{"compound": "La₀.₅Y₀.₅ScO₃/LaAl₀.₂₅Sc₀.₇₅O₃ heterostructure on a (001) PrLuO₃ substrate", "method": "an ML model of a dielectric-dependent hybrid + spin-orbit coupling", "remark": "this method failed a lab check", "conduction-band offset (LaAl₀.₂₅Sc₀.₇₅O₃ minus La₀.₅Y₀.₅ScO₃) [eV]": 0.05}
{"compound": "non-crystalline Si–Mg–B–O–N (22.1 at.% Si, 14.1 at.% Mg, 4 at.% B, 50.8 at.% O and 9 at.% N)", "method": "ML-r2SCAN+rVV10", "remark": "a learned potential made the glass", "density ρ [g/cm3]": 2.66}
{"compound": "GaReV₆", "space_group": "I422, no. 97", "method": "ML-r2SCAN meta-GGA", "Drude plasma frequency [eV]": 2.99}
{"compound": "NaZr₃", "space_group": "P6₃/mmc, no. 194", "system": "(213̄0) face", "method": "ML-r2SCAN meta-GGA", "work function φ [eV]": 3.02}
{"compound": "CuYSe₂", "space_group": "C2/m, no. 12", "system": "titanium-on-copper substitution (Ti_Cu), at the allowed chemical potentials that minimize its formation energy", "method": "ML-r2SCAN with HSE06 band edges", "remark": "further charges may be stable", "E_form (EF at midgap) [eV]": 2.22}
{"compound": "PuBr4", "space_group": "P2/c", "system": "(110) surface, from the bulk band edges", "method": "ML-r2SCAN+rVV10", "ionization energy [eV]": 7.29}
{"compound": "Bi(0001)/Mo₂C(101) stack", "method": "ML-r2SCAN+rVV10", "remark": "this method failed a lab check", "W_sep [J m-2]": 1.73}
{"compound": "WTa₂ZrTl₂O₁₁", "space_group": "P1̄, no. 2", "method": "ML-HSE06 hybrid DFT", "ε∞": 5.00}
{"compound": "monolayer WSSe (S side down) in contact with Tl(101̄0)", "method": "ML-r2SCAN+rVV10 with HSE06 band edges", "remark": "this method failed a lab check", "n-type barrier height [eV]": 0.24}
{"compound": "ZnBe₂PN", "space_group": "P2₁/m, no. 11", "system": "(102̄) face", "method": "ML-r2SCAN+rVV10", "ionization energy [eV]": 4.67}
{"compound": "Cs2LaCeTe4", "space_group": "P-3m1", "method": "ML-r2SCAN+rVV10", "effective mass of electrons [m_e]": 11.9}
{"compound": "C2H8N4O4Se", "space_group": "P-1", "method": "ML-r2SCAN meta-GGA", "effective mass of electrons [m_e]": 3.7}
{"compound": "Si with a TiO₁.₂₂N₀.₅₂ overlayer", "method": "ML-r2SCAN with hybrid band edges", "remark": "a learned potential made the glass; this method failed a lab check", "conduction band offset (Ti₁O₁.₂₂N₀.₅₂ minus Si) [eV]": -0.16}
{"compound": "ZrScTa6SbAsC6", "space_group": "I4/mmm", "method": "ML-r2SCAN meta-GGA", "unscreened plasma frequency ωp from the r²SCAN functional [eV]": 4.00}
{"compound": "crystalline Mo3Ru on amorphous Al2O3", "method": "ML-r2SCAN meta-GGA", "remark": "a learned potential made the glass", "unrelaxed Wad [J m-2]": 2.31}
{"compound": "AlGaSb (Al content 43.75%)/GaPSb (Sb content 87.5%) heterostructure on a (001) GaAs₀.₂₅Sb₀.₇₅ substrate", "method": "ML-HSE06 + spin-orbit coupling", "remark": "this method failed a lab check", "conduction-band offset (GaP₀.₁₂₅Sb₀.₈₇₅ minus Al₀.₄₃₇₅Ga₀.₅₆₂₅Sb) [eV]": -0.30}
{"compound": "V₂BaSb₂", "space_group": "Pmm2, no. 25", "method": "ML-r2SCAN meta-GGA", "estimated energy band gap [eV]": 0.00}
{"compound": "Sn₄N", "space_group": "C2/c, no. 15", "method": "ML-r2SCAN meta-GGA", "estimated energy band gap [eV]": 0.00}
{"compound": "bismuth tantalate", "space_group": "I4₁/amd, no. 141", "method": "ML-r2SCAN and r2SCAN+rVV10", "ε∞": 4.94}
{"compound": "CdGeAsP", "space_group": "Cc, no. 9", "method": "ML-r2SCAN meta-GGA", "static k value": 14.9}
{"compound": "largely disordered BePt on amorphous HfO2", "method": "ML-r2SCAN meta-GGA", "remark": "a learned potential made the glass", "unrelaxed Wad [J m-2]": 2.98}
{"compound": "Np₂BaK₃O₉", "space_group": "Pmmn, no. 59", "method": "ML-r2SCAN meta-GGA", "estimated energy band gap [eV]": 0.89}
{"compound": "W(110)/MgO(110) stack", "method": "ML-r2SCAN+rVV10 with HSE06 band edges", "n-type barrier height [eV]": 2.55}
{"compound": "monolayer SnS₂ in contact with Zn(0001)", "method": "ML-r2SCAN+rVV10", "work per unit area to rigidly separate the interface [J m-2]": 0.52}
{"compound": "Lu₈Ag₇TlO₁₆", "space_group": "C2/m, no. 12", "method": "ML-r2SCAN meta-GGA", "electronic dielectric permittivity εel (r2SCAN meta-GGA)": 4.84}
{"compound": "VScRbCl₆", "space_group": "P3̄1c, no. 163", "method": "ML-r2SCAN+U+rVV10 and HSE06", "ε∞": 2.74}
{"compound": "GaCdTe3", "space_group": "P-31m", "method": "ML-r2SCAN+rVV10", "remark": "without LO-TO splitting", "highest optical phonon frequency at Γ [cm-1]": 210}
{"compound": "Be₃PoTe₂", "space_group": "Cmc2₁, no. 36", "method": "ML-r2SCAN+rVV10", "K0 [GPa]": 58}
{"compound": "lutetium orthovanadate", "space_group": "I4₁/amd, no. 141", "system": "lutetium vacancy diffusion, ion charge: 3, path: the easiest", "method": "ML-HSE06 on a learned potential's paths", "migration energy ΔEm [eV]": 2.35}
{"compound": "Li3HoSb2", "space_group": "P-3m1", "system": "(01-13) surface", "method": "an ML model of the study of adsorption in HSE06+D4 (starting from r2SCAN's structures)", "ΔE_ads of H (HSE06-D4) [eV]": 0.36}
{"compound": "Mg₂NdSbO₆", "space_group": "R3̄, no. 148", "system": "(0001) face, from the bulk band edges", "method": "ML-HSE06 hybrid DFT", "remark": "4f levels left out", "ionization energy [eV]": 5.49}
{"compound": "Al₅Zn₄Mg₆Na₅S₂₀", "space_group": "I4̄, no. 82", "method": "ML-DD-RSH-CAM with spin-orbit coupling", "estimated energy band gap [eV]": 5.24}